To the reader: each result here is what a machine-learned model estimates the named functional would give, not a calculation or measurement. Some random noise has been added.

Here the neutral-pair binding energy (positive when the pair is more stable than its separate neutral parts) for a single Nb interstitial in the first coordination shell of the Pt_i defect in hafnon, HfSiO4 is given by ML-estimated HSE06 as 1.6 eV.
Turning to a single Bi3BV defect in silicon, the ML-estimated HSE06 total binding energy (neutral cluster relative to all its separate neutral parts, positive if bound) amounts to about 6.4 eV.
Note on an interstitial O atom at an interface site in the CrGe (FeSi type)/Si(111) stack (remark: an idealized interface): segregation energy (minimum dopant energy over interface sites minus its energy within the semiconductor) with ML-estimated r2SCAN is about -0.10 eV.
With the ML-estimated r2SCAN functional, the interfacial work of separation for a film of Cu(001) on ZrO2-ended BaZrO3(001) (cubic perovskite structure) with Cl at a dose of 4.5e14 cm^-2 at the interface (remark: not checked against measurements) works out to 0.3 J/m².
For an overlayer of Pd(111) on polar orthorhombic hafnia-type HfO2(210) with N at a coverage of 0.56 ML at the buried interface (remark: this method failed a lab check: a work of adhesion's change between two substrates), the relaxed interfacial work of separation expected from ML-estimated r2SCAN+rVV10 is about 0.35 J/m2.
The value we adopt for the ML-estimated HSE06 binding energy (neutral pair relative to its separate neutral parts, positive if bound) of one In atom in place of a host Si atom in the first coordination shell of N at an interstitial site in β-Si3N4 is 2.0 eV.
With the ML-estimated HSE06 functional, the pair binding energy (neutral charge states, negative if unbound) for litharge-type SnO containing interstitial Hf and a single Pd interstitial as nearest neighbours works out to 1.1 eV.
Q: What is the ML-estimated HSE06 binding energy (energy released when two neutral defects form a neutral pair) for Nb at a site normally held by Si as a nearest neighbour of Au on the Ge sublattice in SiGe, ordered as zinc blende (the real alloy is random)? A: 1.2 eV.
